| crystal | symmetry | theory | interband contribution to ε_2 at 1.25 eV |
|---|---|---|---|
| tetragonal Y₂PdGa₇ | No. 99 | ML-DFT (r2SCAN) | 43 |
| Y2RhZn2 | P23 | ML-DFT (r2SCAN) | 30 |
| tetragonal Zn₂Ru₅AuSi₂ | No. 127 | ML-DFT (r2SCAN) | 27 |
| orthorhombic Sr₂MgPd₄Ga₃ | No. 59 | ML-DFT (r2SCAN) | 23 |
| monoclinic CrNi₆Ga | No. 6 | ML-DFT (r2SCAN) | 52 |
| tetragonal SrAg₆Cu₂ | No. 123 | ML-DFT (r2SCAN) | 23 |
| monoclinic CaYBi₂Ag₄ | No. 10 | ML-r2SCAN+rVV10 | 20 |
| RbNi2In9 | P6/mmm | ML-DFT (r2SCAN) | 56 |